{"formula": "Au(110)/1L HfSe2 contact", "xc": "ML-r2SCAN+rVV10", "unrelaxed work of separation W_sep [J/m^2]": 0.74}
{"formula": "Rb3PdH5", "sg": "P4/mbm", "case": "Au_i center, optimal growth conditions for forming the defect", "xc": "ML-r2SCAN with HSE06 band edges", "remark": "further charges may be stable", "midgap formation energy [eV]": 1.55}
{"formula": "BeSiSb2", "sg": "I-42d", "xc": "ML-r2SCAN+rVV10", "remark": "without LO-TO splitting", "highest phonon wavenumber at q = 0 (without LO–TO splitting) [cm⁻¹]": 509}
{"formula": "BaNi6PtRh", "sg": "P-43m", "xc": "ML-DFT (r2SCAN)", "plasma frequency ωp [eV]": 3.04}
{"formula": "RuAl(110) on top of YPO4(100), lattice match 2", "xc": "ML-r2SCAN+rVV10 with HSE06 band edges", "remark": "this method failed a lab check", "electron Schottky barrier [eV]": 3.37}
{"formula": "R-3m Sr3P2O8(0001) on Fm-3m SnF3(100), fit 2", "xc": "ML-r2SCAN+rVV10 with HSE06 band edges", "ΔEv (Sr3P2O8 relative to SnF3) [eV]": 0.39}
{"formula": "a-Si–Al–O–N (32.4 at.% Si, 4.8 at.% Al, 43.9 at.% O and 18.8 at.% N)", "xc": "ML-r2SCAN+rVV10", "remark": "a learned potential made the glass", "formation energy E_f [eV atom⁻¹]": -2.32}
{"formula": "MgCa2Te2S", "sg": "Cmc2_1", "xc": "ML-DFT (r2SCAN)", "remark": "without LO-TO splitting", "highest phonon wavenumber at q = 0 (without LO–TO splitting) [cm⁻¹]": 333}
{"formula": "CsReF8(001) slab", "sg": "P4/nmm", "xc": "ML-r2SCAN+D4", "surface energy [J/m^2]": 0.09}
{"formula": "Ga0.8125In0.1875As/In0.0625Ga0.9375As0.9375P0.0625 heterojunction, strained to GaAs (001)", "xc": "ML-HSE06 + spin-orbit coupling", "remark": "this method failed a lab check", "ΔEv (In0.1875Ga0.8125As relative to In0.0625Ga0.9375As0.9375P0.0625) [eV]": 0.08}
{"formula": "In2HoSiTe3", "sg": "P-3m1", "xc": "ML-HSE06+D3", "enthalpy of formation [eV atom⁻¹]": -0.64}
{"formula": "RbSnCl3", "sg": "Pnma", "case": "(001) surface, from the bulk band edges", "xc": "ML-hybrid DFT (HSE06)", "ionisation energy [eV]": 6.16}
{"formula": "LuNbO4", "sg": "C2/c", "case": "Si_Nb center", "xc": "an ML model of the study of a defect (r2SCAN, against HSE06's band edges, with one trapped carrier's self-interaction removed)", "remark": "further charges may be stable", "formation energy of the defect with the Fermi level at mid-gap, under growth conditions that favour it [eV]": -0.03}
{"formula": "KMgBaTe3", "sg": "Cmcm", "xc": "ML-r2SCAN+rVV10", "shear elastic modulus [GPa]": 7.9}
{"formula": "La2SnRu2Au(111) slab", "sg": "Fddd", "xc": "an ML model of the study of adsorption in HSE06 (starting from r2SCAN's structures)", "ΔE_ads(OH) at the HSE06 level [eV]": -1.43}
{"formula": "AlTiNS2", "sg": "C2/m", "xc": "ML-r2SCAN+rVV10", "K0 [GPa]": 83}
{"formula": "film of Lu3Si5 on 3C-SiC(001)", "xc": "ML-r2SCAN with HSE06 band edges", "remark": "this method failed a lab check", "electron Schottky barrier [eV]": 0.17}
{"formula": "amorphous Ta86Sc14 oxide", "xc": "ML-r2SCAN+rVV10", "remark": "a learned potential made the glass", "formation energy E_f [eV atom⁻¹]": -3.13}
{"formula": "RbNi4RuO8(111) slab", "sg": "Fd-3m", "xc": "ML-DFT (r2SCAN)", "surface energy [J/m^2]": 1.08}
{"formula": "ZnAl2CN4", "sg": "Pmn2_1", "xc": "ML-DFT (r2SCAN)", "electronic dielectric permittivity εel (r2SCAN meta-GGA)": 4.32}
{"formula": "GaAs0.125Sb0.875/In0.3125Al0.6875Sb on InP(001)", "xc": "ML-HSE06 + spin-orbit coupling", "remark": "this method failed a lab check", "ΔEc (In0.3125Al0.6875Sb relative to GaAs0.125Sb0.875) [eV]": 0.04}
{"formula": "a-Ge–Mg–Al–O–N (29.5 at.% Ge, 3.6 at.% Mg, 2.9 at.% Al, 58.3 at.% O and 5.8 at.% N)", "xc": "ML-hybrid DFT (HSE06)", "remark": "a learned potential made the glass", "estimated electronic gap counting tail states [eV]": 4.01}
{"formula": "a-GeAsSbS (atomic ratio Ge:As:Sb:S = 21:8:61:10)", "xc": "ML-hybrid DFT (HSE06)", "remark": "a learned potential made the glass", "estimated band gap (tail states excluded) [eV]": 1.25}
{"formula": "In0.125Ga0.875As0.25P0.75/Al0.75Ga0.25As0.625Sb0.375 heterojunction, strained to GaAs (110)", "xc": "ML-HSE06 + spin-orbit coupling", "remark": "this method failed a lab check", "ΔEv (In0.125Ga0.875As0.25P0.75 relative to Al0.75Ga0.25As0.625Sb0.375) [eV]": -0.53}
{"formula": "Ir3Si(001) on top of ScPtSb(110)", "xc": "ML-r2SCAN+rVV10 with HSE06 band edges", "remark": "this method failed a lab check", "electron Schottky barrier [eV]": 0.81}
{"formula": "LiIn2Ge4(001) slab", "sg": "Fmmm", "xc": "ML-DFT (r2SCAN)", "surface energy [J/m^2]": 0.58}
{"formula": "RbCr3O8", "sg": "C2/m", "xc": "ML-r2SCAN+U", "K0 [GPa]": 31.4}
{"formula": "Ba3Fe2Ir4Se12", "sg": "I4/m", "xc": "ML-r2SCAN+rVV10", "estimated Eg [eV]": 0.54}
{"formula": "Zr2GeC(10-10) slab", "sg": "P6_3/mmc", "xc": "ML-DFT (r2SCAN)", "work function [eV]": 3.64}
{"formula": "a-Al–Hf–Si–O (18.6 at.% Al, 10.9 at.% Hf, 6.9 at.% Si and 63.6 at.% O)", "xc": "ML-DFT (r2SCAN)", "remark": "a learned potential made the glass", "static relative permittivity": 10.3}
{"formula": "Sr3Zn2RhO9", "sg": "C2", "xc": "ML-r2SCAN+U", "estimated Eg [eV]": 0.09}
{"formula": "CsBi2VO6", "sg": "P-1", "xc": "ML-DFT (r2SCAN)", "isotope-pure κph at T = 300 K, averaged over directions (BTE, r2SCAN) [W/(m·K)]": 0.84}